Estimates, from a fitted model

# ML-estimated electrical resistivity [μΩ cm]; ML-estimated ΔH_f [eV/atom]
Sn2Os2O7, 299 -1.44
Ta7Al (Cmmm, orthorhombic), 62 -0.07
O2AlGa2, 37.6 -1.91
SmAg2Ir (Fm-3m, cubic), 27.6 -0.29
Eu2Cd3Cu9As7, 119 -0.38
LaAg5Ir, 38.0 -0.12
PdC (P6_3/mmc, hexagonal), 48.0 0.23
MnBe, 46.5 -0.18
LuFe1.5Co0.5Ge2, 185 -0.51
ScBi, 27.8 -0.89
ZrPd2W, 34.9 -0.42
NbB4, 17.5 -0.48
HoPt3Ge, 119 -0.97
Eu2Zn3Cu9P7, 94 -0.50
NdCrSb3, 102 -0.60
CeP3Ir5, 115 -0.77
Ag3Te4, 111 -0.06
CeCrB3.12Al0.88, 103 -0.59
W2Ga2C, 47.4 -0.10
Co3Ge7, 43.1 -0.14
Hf9O4, 71 -1.86
CeFeSi4, 118 -0.53
Ce11Pd4Sn9 (Cmmm, orthorhombic), 229 -0.91
Hf0.85Zr0.15CoP (Pnma, orthorhombic), 201 -1.13
HfAsSe (P4/nmm, tetragonal), 234 -1.16
DyNi2CN2, 88 -0.55
Rb4Ge2Au7 (R-3m, rhombohedral), 55 -0.32
LaAl0.5Ge1.5 (I4_1/amd, tetragonal), 87 -0.73
V2Pd (Fmmm, orthorhombic), 35.8 -0.14
Li23B6, 39.0 -0.10
ScTi6Sn6, 95 -0.50
FeCrSAs, 650 -0.49